crystal  space group  system  theory  E_vac − E_VBM [eV]
SnMoSe5  C2, No. 5  (011) facet, from the bulk band edges  ML-HSE  5.74